Estimated by a model fitted to DFT

Im-3m Cs(111) on Im-3m W(111) by ML-r2SCAN+rVV10 -> W_sep 1.02 J m⁻²